In (space group I4/mmm), dilute Rh solute by ML-DFT (r2SCAN) → solution energy E_sol (elemental solute reference) -0.12 eV
non-crystalline In0.32Ge0.14Se0.54 by ML-r2SCAN+rVV10 (remark: a learned potential made the glass) → mass density ρm 5.42 g/cm^3
GePo (space group F-43m), neutral vacancy on the Ge sublattice, Ge-rich by ML-r2SCAN+rVV10 → E_f 0.21 eV
KZnGaF6 (space group P312) by ML-DFT (r2SCAN) → modulus of elasticity in shear 17.9 GPa
MgSc4Al6O16 (space group C2/m) by ML-DFT (r2SCAN) → predicted band gap 4.62 eV
Ca2FePdH6 (space group P-3m1) by ML-DFT (r2SCAN) (remark: without LO-TO splitting) → highest-frequency Γ mode without LO–TO splitting 1736 cm-1
NiP contact to Cd2SeTe(110) by ML-DFT (r2SCAN) → specific interfacial energy 1.10 J/m^2
Fm-3m Ag(100) on F-43m ScAuSn(110) by ML-r2SCAN+rVV10 with HSE06 band edges (remark: this method failed a lab check) → Ec − EF at the interface 0.27 eV
ScMgZrTi (space group P4mm) by ML-DFT (r2SCAN) → plasma frequency 2.55 eV
MnPt6Sn (space group P4/mmm) by ML-DFT (r2SCAN) → predicted band gap 0.00 eV
Sr3La10Zn12P6Pd21 (space group P-3) by ML-DFT (r2SCAN) → plasma frequency 2.24 eV
Nb(110) on top of Li2CO3(001) by ML-r2SCAN+rVV10 with HSE06 band edges → Ec − EF at the interface 2.72 eV
ZrZn2Sn2(01-11) slab (space group P-3m1) by ML-DFT (r2SCAN) → workfunction 4.31 eV
amorphous Zr51Mg29Al20 oxide by ML-r2SCAN+rVV10 (remark: a learned potential made the glass) → mass density ρm 4.50 g/cm^3
non-crystalline Ge0.32As0.17Se0.35S0.16 by ML-hybrid DFT (HSE06) (remark: a learned potential made the glass) → predicted gap without tail states 2.03 eV
PbSn2O6 (space group P-31m) by ML-DFT (r2SCAN) → modulus of elasticity in shear 78 GPa
trigonal Ba3MgNb2O9(0001)/trigonal Ge2Sb2Te5(0001) by ML-r2SCAN+rVV10 with HSE06 band edges → barrier height for holes going from the film to the substrate -0.72 eV
La3GeN (space group Pm-3m) by ML-r2SCAN+rVV10 → modulus of elasticity in shear 45.6 GPa
largely disordered Pt3Zr gate electrode on a-ZrO2 by ML-DFT (r2SCAN) (remark: a learned potential made the glass; this method failed a lab check) → effective workfunction Φ_eff 4.28 eV
In2RhS4 (space group Imma) by ML-DFT (r2SCAN) → bulk resistivity at room temperature 114 uOhm cm
ZnBiN (space group Pbcm), neutral vacancy on the N sublattice, N-rich by ML-r2SCAN+rVV10 → E_f 1.23 eV
trigonal SrMg2Bi2(0001)/cubic TaRuSb(110) by ML-r2SCAN+rVV10 with HSE06 band edges → barrier height for holes going from the film to the substrate 0.32 eV
Al0.1875Ga0.8125As0.25Sb0.75/In0.9375Ga0.0625P0.625Sb0.375 on InP(110) by ML-HSE06+SOC (remark: this method failed a lab check) → barrier height for electrons going from the first layer to the second layer -0.43 eV
cubic NbN(100) on an orthorhombic SnS(100) substrate by ML-r2SCAN+rVV10 (remark: this method failed a lab check) → work of separation 0.78 J/m^2